Surrogate-model predictions

GaSb (F-43m), substitutional Si on the Ga sublattice diffusing with a Ga vacancy carrying total charge -2, zinc-blende | estimated HSE06 | migration barrier: 1.94 eV
In2O3, Ta(i) in the +2 charge state, bixbyite | estimated r2SCAN | long-range migration barrier: 1.65 eV